According to ML-r²SCAN+rVV10, YSi(001) (Cmcm) covered by HoMg(110) (Pm-3m) (remark: this method failed a lab check) has a work of interfacial separation of 1.96 J/m^2.

At the ML-r²SCAN+rVV10 level, a-Si0.55Ge0.26Mg0.19O1.81 (remark: a learned potential made the glass) shows a volumetric mass density of 2.89 g cm⁻³.